Estimated by a model fitted to DFT

ML-predicted HSE06 run on corundum (aluminium oxide), pair made of an interstitial Cu atom and a La dopant on an Al site (Cu_i–La_Al) finished: E_bind for La_Al (q = 0) + Cu_i (q = +1) → (La_Al–Cu_i) (q = +1) (> 0 is attractive) = 0.31 eV
estimated HSE06 run on monoclinic HfO2 (space group P21/c), interstitial H next to interstitial Li finished: E_bind for neutral pair from neutral constituents (> 0 is attractive) = 3.36 eV
surrogate HSE06 run on 4H-SiC (space group P63mc), B on C's site next to Pd on C's site finished: E_bind for B_C (q = -1) + Pd_C (q = +1) → (B_C–Pd_C) (q = 0) (> 0 is attractive) = 0.91 eV
ML-estimated HSE06 run on diamond-cubic germanium (space group Fd-3m), pair made of an interstitial N atom and C on a lattice site (N_i–C_Ge) finished: E_bind for C_Ge (q = 0) + N_i (q = +1) → (C_Ge–N_i) (q = +1) (> 0 is attractive) = 0.94 eV